Machine-learning estimates, not calculations

* I41/amd Sn(100) on P6/mmm SrAg5(0001): ML-estimated r2SCAN+rVV10 ideal work of separation 1.64 J m⁻²
* hexagonal NbSi₂ (101̄0) on a hexagonal WS₂ (0001) substrate: ML-estimated r2SCAN+rVV10 (remark: this method failed a lab check: work of separation) ideal work of separation 0.93 J m⁻²
* hexagonal MoTe₂ (0001) on a cubic BaS (100) substrate: ML-estimated r2SCAN+rVV10 ideal work of separation 0.38 J m⁻²
* P-3m1 Ta2C(01-11) on Fd-3m LaMg2(111): ML-estimated r2SCAN+rVV10 ideal work of separation 2.72 J m⁻²
* P63/mmc Zn(10-10) on Pmc21 AlGaN2(100) [wurtzite (11-20)]: ML-estimated r2SCAN+rVV10 (remark: this method failed a lab check: work of separation) ideal work of separation 1.39 J m⁻²
* hexagonal Nb₂AlC (101̄0) on an orthorhombic Mo₂C (101) substrate: ML-estimated r2SCAN+rVV10 ideal work of separation 3.79 J m⁻²
* orthorhombic ScSi (010) on a kesterite Cu₂ZnGeTe₄ (001) substrate: ML-estimated r2SCAN+rVV10 (remark: this method failed a lab check: work of separation) ideal work of separation 1.82 J m⁻²
* cubic ThN (100) on a trigonal MgI₂ (0001) substrate: ML-estimated r2SCAN+rVV10 (remark: this method failed a lab check: work of separation) ideal work of separation 0.52 J m⁻²